Wherever a method is named below, the value is a machine-learned estimate of what it would give, not a calculation or measurement. Some random noise has been added.

[ML-predicted r2SCAN] The relaxed separation energy per unit area for a layer of Cu(111) on a substrate of anti-anatase-type Mo2N(001) with 5.5 atoms of S per square nanometre sandwiched between them (remark: not checked against measurements) is about 0.7 J/m2.
For Ir(001) bonded to TiO2-ended cubic perovskite-type BaTiO3(001) with 4.7 atoms/nm² of Mn in between (remark: this method failed a lab check: a work of adhesion's change between two substrates), we find the ML-predicted r2SCAN+rVV10 relaxed work of separation (cost per unit area of detaching the film, with the impurity on the more favourable face) to be about 2.8 J/m2.
Density functional theory with ML-predicted r2SCAN puts the relaxed separation energy per unit area for the interface between In(101) and LiF(110) (rock salt structure) containing Si impurities at 3.7e14 cm⁻² (remark: not checked against measurements) at 0.5 J/m2.
Checked the ML-predicted r2SCAN+rVV10 relaxed interfacial work of separation for the Ag(111)/Ta-ended TaN(10-11) (tungsten carbide structure) boundary decorated with O at a dose of 5.3e14 cm^-2 (remark: this method has passed no lab check, and failed one on pairs that react) and got about 1.4 J/m².
Turning to Ir(001) on baddeleyite-type ZrO2(-111) with O at a dose of 9.0e14 cm^-2 trapped beneath the film (remark: this method failed a lab check: a work of adhesion's change between two substrates), the ML-predicted r2SCAN+rVV10 work of separation after relaxation amounts to about 1.5 J/m2.
For an interface holding 5.5e14 atoms/cm² of B between Cr(110) and rock salt-type KCl(110) (remark: not checked against measurements), the relaxed work of separation (impurity left on the energetically preferred surface) at the ML-predicted r2SCAN level of theory is 0.6 J/m².
What does ML-predicted r2SCAN give for the relaxed work of separation (cost per unit area of detaching the film, with the impurity on the more favourable face) of a film of Mg(0001) on B-ended aluminium diboride-type MgB2(0001) with 7.0e14 atoms/cm² of Mg at the interface (remark: not checked against measurements)? about 1.9 J/m2.
Property: relaxed adhesion energy (work per area to split the interface, minimized over which surface keeps the impurity); system: K(110) in contact with rhombohedral perovskite-type LaAlO3(11-20) across an interface containing 6.6 atoms/nm² of C (remark: this method failed a lab check: a work of adhesion's change between two substrates); ML-predicted r2SCAN+rVV10 value: 0.4 J/m2.
Based on ML-predicted r2SCAN, the relaxed interfacial work of separation for Al-ended AlB2(0001) (aluminium diboride structure) coated with Al(001), with a sheet density of 9.7e14 Mn atoms per cm² at the boundary (remark: not checked against measurements) is estimated at 3.6 J/m2.
Entry for AgMg(110)/aluminium diboride-type ScB2(10-11) with 2.4 atoms of O per square nanometre between film and substrate (remark: this method has passed no lab check, and failed one on pairs that react): ML-predicted r2SCAN+rVV10 work of separation = 1.60 J/m².
Within the ML-predicted r2SCAN+rVV10 approximation, the relaxed work of adhesion for Sn-ended 211 MAX-type Zr2SnC(0001) coated with Cr(110), with 10.2 Al atoms per square nanometre at the boundary (remark: this method has passed no lab check, and failed one on pairs that react) takes the value about 2.1 J/m².
